Estimates, from a fitted model

# ML-estimated volume per atom [Å³]; ML-estimated formation enthalpy [eV atom⁻¹]; ML-estimated bulk modulus B [gigapascals]; ML-estimated thermal conductivity κ [W/(m K)]; ML-estimated Debye temperature [K]
AlCr is 13.47 -0.16 124 20.9 543
Zn0.1Ni0.9 is 11.18 -0.08 181 98 435
Sr4SmNbB4O14 is 12.98 -3.2 87 1.52 434
Cs4AgRbGa2F12 is 18.85 -2.9 35.9 0.70 216
K3TbS7W3Cl10 is 27.0 -1.3 15.1 0.83 161
Ca4MoN4O is 15.32 -1.5 83 3.46 435
CeCu4Pt [#216] is 15.33 -0.34 125 20.6 258
Ce2.91Sr0.09SiPd5 is 20.1 -0.9 92 2.31 192